At the ML-r²SCAN with HSE06 band edges level, interstitial Ag in AgAlSe2 (space group I-42d) (remark: further charges may be stable) shows a (0/+1) level relative to the valence band maximum of 2.28 eV.

At the ML-r²SCAN+U+rVV10 level, the LuCrSn₄O₈(102̄) surface (space group #9) shows an ionization potential of 4.91 eV.

According to ML-r²SCAN+rVV10 with HSE06 band edges, F on Se's site in AgInSeS (space group Cc) (remark: further charges may be stable) has a (0/+1) level relative to the valence band maximum of 1.20 eV.

According to ML-r2SCAN meta-GGA, the CaBe2Ge2-type YIr₂Si₂(103) surface has a work function Φ of 4.29 eV.

According to ML-r2SCAN meta-GGA, TiAl₆Pd₇S₁₆ (space group #2) has a bulk modulus B of 69 GPa.

According to ML-GW (G0W0 from r²SCAN), Li₄Ge₅O₁₂ (space group #2) has a predicted band gap of 6.16 eV.

According to ML-r2SCAN meta-GGA, La₄Bi₃Te₉ (space group #220) has a bulk modulus B of 47.9 GPa.

At the ML-r²SCAN+rVV10 with HSE06 band edges level, monolayer MoSSe (S side down) on Hf(10-10) (remark: this method failed a lab check) shows a ΦBn of 0.98 eV.

According to ML-HSE06 with spin–orbit coupling, In₀.₅Ga₀.₅As₀.₅P₀.₅/Hg₀.₃₇₅Zn₀.₅Cd₀.₁₂₅S, pseudomorphic on GaAs(001) (remark: this method failed a lab check) has an electron barrier from In₀.₅Ga₀.₅As₀.₅P₀.₅ into Hg₀.₃₇₅Zn₀.₅Cd₀.₁₂₅S of -0.50 eV.

At the ML-HSE06 hybrid DFT level, K3NbTeS3 (space group Pm) shows an ion-clamped dielectric constant of 3.87.

According to ML-r2SCAN meta-GGA, Pd₃O₃Zn₂ (space group #71) has a plasma frequency ωp of 2.07 eV.

At the ML-r2SCAN meta-GGA level, a neutral O-site vacancy in Ba₂ZrSbO₆ (space group #225) (oxygen chemical potential at its upper limit) shows an energy of formation of 4.31 eV.